Values estimated by a neural network for possibly hypothetical materials (not simulated directly)

ML-r2SCAN run on trigonal ReSi2O6(10-10) [P-31m], from the bulk band edges finished: ionization potential = 6.1 eV